titanite-type AlCaO₅Ta, Al_Ca | ML-r2SCAN with HSE06 band edges (remark: further charges may be stable) | transition level above valence band (0/-1): 4.83 eV
Be2Sn2As3P in C2, Al on Be's site | ML-r2SCAN with HSE06 band edges (remark: further charges may be stable) | transition level above valence band (+1/0): 1.31 eV